About these data: all values are estimated by a machine-learned model of the named method and are neither calculated nor measured. Some random noise has been added.

Evaluating the pair binding energy for substitutional Re on the Hf site and Sc occupying one Si site in adjacent positions in the hafnon, HfSiO4 lattice (remark: all defects neutral) with ML-predicted HSE06 gives 1.9 eV.
Next is a complex of one Li atom in place of a host Cu atom and one vanadium atom in an interstitial position at nearest-neighbour separation in cuprite Cu2O, where ML-predicted HSE06 puts the binding energy (drop in energy from two distant neutral defects to one neutral pair) at 1.78 eV.
ML-predicted HSE06 puts the neutral complex binding energy for BeO (P63mc) containing the S-on-O substitution and one Ca atom in place of a host Be atom as nearest neighbours at -0.1 eV.
According to ML-predicted HSE06, the pair binding energy for β-Ga2O3 containing one C atom in place of a host O atom and Co occupying one Ga site as nearest neighbours (remark: all defects neutral) equals -0.3 eV.
This section concerns a single O vacancy in La2O3 after capturing the Sc interstitial, whose defect binding energy (pair and separate parts all uncharged, positive means bound) in ML-predicted HSE06 is about 1.6 eV.
For a system consisting of interstitial W immediately neighbouring the As-on-Ti substitution in rutile TiO2, the ML-predicted HSE06 neutral-pair binding energy (positive when the pair is more stable than its separate neutral parts) is 1.0 eV.
[ML-predicted HSE06] The defect-pair binding energy for the nearest-neighbour configuration of one Sc atom in place of a host Cu atom and interstitial Li in Cu2O (Pn-3m) (remark: all defects neutral) is 1.2 eV.
The association energy (energy released on pairing, with all species neutral) for one Co atom in place of a host W atom adjacent to the V_W defect in monolayer WS2, according to ML-predicted HSE06, is 0.4 eV.
ML-predicted HSE06 pair binding energy (energy of the isolated neutral defects minus that of the neutral pair) for Te on the P sublattice and F substituting for P side by side in zinc-blende InP: 0.9 eV.
The value we adopt for the ML-predicted HSE06 neutral-pair binding energy of one Na atom in an interstitial position immediately neighbouring the Na interstitial in BN (P63/mmc) is 1.1 eV.
The neutral-pair binding energy that ML-predicted HSE06 assigns to a single Ca atom replacing Si and Se substituting for O in adjacent positions in the zircon, ZrSiO4 lattice is 3.2 eV.
Q: What is the ML-predicted HSE06 binding energy for Re substituting for Zn paired with the H-on-O substitution at nearest-neighbour distance in ZnO (remark: all defects neutral)? A: 0.52 eV.
We report the ML-predicted HSE06 defect-pair binding energy (all species neutral, positive for attraction) for an extra Ti atom between lattice sites and the Mn-on-B substitution on neighbouring sites in cubic BN as 1.37 eV.
At the ML-predicted HSE06 level, the pairing energy (isolated neutral defects minus neutral pair, positive if bound) for litharge-type SnO with an interstitial Zr atom sitting right next to Cu at a site normally held by Sn is about 2.4 eV.
With ML-predicted HSE06, the neutral-state binding energy for the nearest-neighbour configuration of Se on the O sublattice and substitutional Cd on the Y site in bixbyite Y2O3 is 1.3 eV.
If ML-predicted HSE06 is used for the product of interstitial Fe falling into the V_Al defect in AlAs (F-43m), the resulting neutral-pair binding energy (positive when the pair is more stable than its separate neutral parts) is 4.5 eV.
Evaluating the binding energy (separated minus paired, all defects neutral) for an extra F atom between lattice sites and the N_i defect on neighbouring sites in bulk 2H-MoS2 with ML-predicted HSE06 gives 2.2 eV.
